crystal, symmetry, functional, remark, result
Si3Ge2, "I41/amd, no. 141", ML-r2SCAN+rVV10, -, B0 85 GPa
CuPdCr4Se8, Cmcm, ML-r²SCAN, -, formation enthalpy -0.66 eV/atom
ZrB2/GaSb (110) stack, -, ML-r2SCAN with HSE06 band edges, this method failed a lab check, electron barrier height 0.31 eV
MnNi6Cu, P4/mmm, ML-r²SCAN, -, B0 196 GPa